| Formula | Symmetry | Case | Theory | Remark | Result |
|---|---|---|---|---|---|
| AlTaO4(001) (P-1) [baddeleyite (001)] with a Hf(10-10) (P63/mmc) overlayer | - | - | ML-r2SCAN+rVV10 with HSE06 band edges | this method failed a lab check | electron barrier 0.8 eV |
| (112) BNi2RuY surface | P4/mmm | - | ML-r2SCAN meta-GGA | - | surface energy 2.1 J/m2 |
| NS3Sc | Pnma | neutral S vacancy defect (VS), S-rich | ML-r2SCAN+rVV10 | - | formation energy 0.7 eV |
| Sc3AuGa2 | C2/c | - | ML-r2SCAN meta-GGA | - | formation energy -0.7 eV/atom |
| amorphous SiO2/HfO2 with an oxide layer of 50% Ca and 50% Ta | - | - | ML-r2SCAN meta-GGA | a learned potential made the glass; this method failed a lab check; the HfO2 is largely crystalline | threshold shift -0.47 V |
| Cu2Na3Np2O13Re | P21/c | - | ML-HSE06 hybrid DFT | - | estimated band gap 2.3 eV |
| NbNi9Sc2 | P4/mmm | - | ML-r2SCAN meta-GGA | - | bulk modulus 184 GPa |
| Al13Fe2Nb5 | I4/m | - | ML-DFT (PBEsol) | - | bulk modulus 144 GPa |
| amorphous SiO2/HfO2 with a mixed-oxide dipole layer (50% Ca, 50% Ti, 3.6×10¹⁴ cations/cm²) | - | - | ML-r2SCAN meta-GGA | a learned potential made the glass; this method failed a lab check; the HfO2 is largely crystalline | threshold shift -0.44 V |
| non-crystalline Te-Y-O (cation ratio Te:Y = 68:32) | - | - | ML-r2SCAN meta-GGA | a learned potential made the glass | estimated gap with tail states 2.7 eV |
| LaN6Y5 | C2/m | - | ML-r2SCAN meta-GGA | - | formation energy -1.9 eV/atom |
| La4O4SeTe2 | C2/m | - | ML-r2SCAN+rVV10 | - | mean lattice thermal conductivity with one isotope of each element at 300 K by the Boltzmann equation in r2SCAN 4 W/(m K) |
| Ag3O18Ta3Te2W | P-1 | - | ML-r2SCAN0 | - | static dielectric constant 20 |
| In4MnO8Ti | R3m | - | ML-r2SCAN meta-GGA | - | bulk modulus 154 GPa |
| (110) Hg2S2SeZn surface | Cmc21 | from the bulk band edges | ML-HSE06 hybrid DFT | - | ionization energy 6.1 eV |
| (100) Al2AuMo3Zr surface | Cmmm | - | ML-r2SCAN meta-GGA | - | work function 4.4 eV |